Properties predicted by machine learning for real and hypothetical materials (not first-principles results)

When the (110) surface of SrS (Fm-3m) (from the bulk band edges) is calculated with ML-r2SCAN meta-GGA, the ionization potential (IP) is 4.87 eV.
When ordered CdSn0.5Si0.5N2 (100) (#31) (from the bulk band edges) is calculated with ML-r2SCAN meta-GGA, the ionization potential (IP) is 5.35 eV.
We ran ML-HSE06 hybrid DFT on Na3Ta3SiP2Se12 (001) (#19) (from the bulk band edges) and found that its ionization potential (IP) is 5.58 eV.
We ran ML-HSE06 hybrid DFT on Sr5Cr3O12F (11-22) (#173) (from the bulk band edges) and found that its ionization potential (IP) is 5.27 eV.
When Zn3SeS2 (110) (#43) (from the bulk band edges) is calculated with ML-HSE06 hybrid DFT, the ionization potential (IP) is 6.57 eV.
We ran ML-HSE06 hybrid DFT on Zn2InP5O16 (100) (#15) (from the bulk band edges) and found that its ionization potential (IP) is 9.05 eV.
When the (103) surface of Zn5HgI12Cl2 (P42cm) (from the bulk band edges) is calculated with ML-HSE06 hybrid DFT, the ionization potential (IP) is 6.65 eV.
When KZnGa3P4 (10-12) (#156) (from the bulk band edges) is calculated with ML-HSE06 hybrid DFT, the ionization potential (IP) is 4.57 eV.
When the (010) surface of HgZnSe2 (Pmc21) (from the bulk band edges) is calculated with ML-r2SCAN+rVV10, the ionization potential (IP) is 5.62 eV.
We ran ML-HSE06 hybrid DFT on the (1-11) surface of Ag2Cr2O7 (P-1) (from the bulk band edges) and found that its ionization potential (IP) is 7.83 eV.
When KDyMgTe3 (111) (#63) (from the bulk band edges) is calculated with ML-r2SCAN+rVV10 (remark: 4f levels left out), the ionization potential (IP) is 4.88 eV.
When CaTi2ZnO6 (10-1) (#6) (from the bulk band edges) is calculated with ML-HSE06 hybrid DFT, the ionization potential (IP) is 7.33 eV.